Estimates for ideal, clean interfaces

compound  method  remark  ideal work of separation [J/m2]
Pm-3m YAg(111) on R-3m PtTe(0001)  ML-estimated r2SCAN+rVV10  -  1.85
Ni3S2 (01-12) deposited on Ga2Te5 (121)  ML-estimated r2SCAN+rVV10  this method failed a lab check: work of separation  1.27
Ti3SiC2 (10-12) deposited on PdCu3 (110)  ML-estimated r2SCAN+rVV10  -  3.12
Pt (100) deposited on Ir (100)  ML-estimated r2SCAN+rVV10  -  5.96
P6/mmm YGa2(10-11) on P-3m1 SrZn2P2(0001)  ML-estimated r2SCAN+rVV10  this method failed a lab check: work of separation  1.33
NiSi (111) deposited on Cs (100)  ML-estimated r2SCAN+rVV10  -  1.16
ErMg (110) deposited on Tc (0001)  ML-estimated r2SCAN+rVV10  -  3.43
Pt6Si5 (001) deposited on AlN (0001)B  ML-estimated r2SCAN+rVV10  this method failed a lab check: work of separation  2.53
P-6m2 MoP(10-10) on P63/mmc Ti(10-10)  ML-estimated r2SCAN+rVV10  -  4.67
CaF2 (111) deposited on SnTe (111)  ML-estimated r2SCAN+rVV10  -  0.2
Pm-3m YAg(110) on Pm-3m NdZn(111)  ML-estimated r2SCAN+rVV10  -  2.08
NbN (001) with a Cu (111) overlayer  ML-estimated r2SCAN+rVV10  this method has passed no lab check, and failed one on pairs that react  2.11
Ru (10-11) deposited on Pd7Se2 (100)  ML-estimated r2SCAN+rVV10  -  3.66
Fm-3m BaF2(110) on P4/nmm AcOCl(001)  ML-estimated r2SCAN+rVV10  -  0.57
CrB4 (001) deposited on CsAu (110)  ML-estimated r2SCAN+rVV10  this method failed a lab check: work of separation  1.24
Cu3Al (001) deposited on YZn (110)  ML-estimated r2SCAN+rVV10  -  2.77
ZrN (100) deposited on Ta2N (10-10)  ML-estimated r2SCAN+rVV10  -  2.95
Ta2O5 (111) with a Pt (001) overlayer  ML-estimated r2SCAN+rVV10  this method failed a lab check: a work of adhesion's change between two substrates  1.03
PtAl (110) deposited on Ca4Bi2O (001)  ML-estimated r2SCAN+rVV10  this method failed a lab check: work of separation  1.44
AgAlO2 (10-10) deposited on CoO (100)  ML-estimated r2SCAN+rVV10  -  1.1
TmOI (001) deposited on InP (100)  ML-estimated r2SCAN+rVV10  -  0.22
Fm-3m CaSe(100) on P63/mmc Li3As(10-11)  ML-estimated r2SCAN+rVV10  -  0.82
Fm-3m ThP(100) on Pm-3n V3Si(100)  ML-estimated r2SCAN+rVV10  -  2.35
PbS (100) deposited on AgLaOS (001)  ML-estimated r2SCAN+rVV10  -  1.13
Pt (100) deposited on CaIn2P2 (10-12)  ML-estimated r2SCAN+rVV10  this method failed a lab check: work of separation  3.6
Ir3Ge7 (100) deposited on Cd (10-11)  ML-estimated r2SCAN+rVV10  -  1.49
Ta3B2 (110) deposited on Cu (111)  ML-estimated r2SCAN+rVV10  -  3.89
HoTl (100) deposited on NiSi (001)  ML-estimated r2SCAN+rVV10  -  3.38
Gd2BiO2 (103) deposited on TaRu (101)  ML-estimated r2SCAN+rVV10  -  2.67
Ru2Si (001) deposited on Nd2O2Se (01-11)  ML-estimated r2SCAN+rVV10  this method failed a lab check: work of separation  1.47
Pm-3m ThRh3(111) on Pnnm RuP2(010)  ML-estimated r2SCAN+rVV10  this method failed a lab check: work of separation  4.23
Th (110) deposited on tetragonal BaTiO3 (210)  ML-estimated r2SCAN+rVV10  this method failed a lab check: work of separation  2.56